Estimates for ideal, clean interfaces

[ML-r2SCAN+rVV10] ZrRu(100) grown on MgPSe3(0001) (remark: this method failed a lab check: work of separation): work of separation = 3.07 J/m²
[ML-r2SCAN+rVV10] AlN(0001)A grown on Na3Sb(10-10): work of separation = 1.13 J/m²